Zr6FeAl2 on 6H-SiC(000-1) | ML-DFT-r2SCAN | interface energy per unit area 1.10 J m⁻²
Nb3Ir on AlGaSb2(001) | ML-DFT-r2SCAN | interface energy per unit area 0.90 J m⁻²
Pd2Ge on CdTe(001) | ML-DFT-r2SCAN | interface energy per unit area 0.85 J m⁻²
Ti3AlC2/InAlAs2(001) metal-semiconductor junction | ML-DFT-r2SCAN | interface energy per unit area -0.47 J m⁻²
Y2Au on InGaAs2(001) | ML-DFT-r2SCAN | interface energy per unit area -1.66 J m⁻²
ZrNi3/3C-SiC(001) metal-semiconductor junction | ML-DFT-r2SCAN | interface energy per unit area 1.44 J m⁻²
Gd3Si5 on AlGaSb2(110) | ML-DFT-r2SCAN | interface energy per unit area 0.21 J m⁻²
LaTe/BeTe(001) metal-semiconductor junction | ML-DFT-r2SCAN | interface energy per unit area -0.20 J m⁻²
YIr2/O-terminated diamond(001) metal-semiconductor junction | ML-DFT-r2SCAN | interface energy per unit area -2.98 J m⁻²
Nb5Si3/ZnSe(110) metal-semiconductor junction | ML-DFT-r2SCAN | interface energy per unit area 1.24 J m⁻²
LaPb3/InAlAs2(110) metal-semiconductor junction | ML-DFT-r2SCAN | interface energy per unit area 0.05 J m⁻²
ZrNi2Si2/α-Ga2O3(0001) metal-semiconductor junction | ML-DFT-r2SCAN | interface energy per unit area -1.79 J m⁻²
RuAl on AlN(10-10) | ML-DFT-r2SCAN | interface energy per unit area 2.54 J m⁻²
TiIr/c-BN(110) metal-semiconductor junction | ML-DFT-r2SCAN | interface energy per unit area 2.91 J m⁻²
CoSn2/CdS(0001) metal-semiconductor junction | ML-DFT-r2SCAN | interface energy per unit area 0.35 J m⁻²
CrSi on 4H-SiC(0001) | ML-DFT-r2SCAN | interface energy per unit area 2.29 J m⁻²
Sc3In on BP(001) | ML-DFT-r2SCAN | interface energy per unit area -0.30 J m⁻²
PdSi/H-terminated diamond(001) metal-semiconductor junction | ML-DFT-r2SCAN | interface energy per unit area 1.41 J m⁻²
PdSb on c-BN(001) | ML-DFT-r2SCAN | interface energy per unit area 4.96 J m⁻²
PdZn on 4H-SiC(0001) | ML-DFT-r2SCAN | interface energy per unit area 1.71 J m⁻²
NbO/GaSb(001) metal-semiconductor junction | ML-DFT-r2SCAN | interface energy per unit area -0.19 J m⁻²
ScCu2Ga/GaN(000-1) metal-semiconductor junction | ML-DFT-r2SCAN | interface energy per unit area 0.00 J m⁻²
Ta2AlC/ZnO(10-10) metal-semiconductor junction | ML-DFT-r2SCAN | interface energy per unit area -1.68 J m⁻²
Hf2Ga/Cd2SeTe(110) metal-semiconductor junction | ML-DFT-r2SCAN | interface energy per unit area 0.26 J m⁻²